Machine-learning estimates, not calculations

compound & theory & remark & work of separation [J/m²] \\
\hline
InF₃ (01-12) (R-3c)/Bi₂GeTe₄ (0001) (R-3m) & estimated r2SCAN+rVV10 & - & 0.28 \\
TiTc (111) (Pm-3m)/Na₂S (111) (Fm-3m) & estimated r2SCAN+rVV10 & this method failed a lab check: work of separation & 1.34 \\